Surrogate-model predictions for materials that may not exist.

formula  space group  method  universal anisotropy index A^U
Hf2Ag12Bi8Sb3  #119  ML-r2SCAN  0.58
Th3Al6Pd5W  Cm  ML-r2SCAN  0.210
ScZr4Ga  C2/m  ML-r2SCAN  1.27
MgNi3Al9  #12  ML-r2SCAN  0.191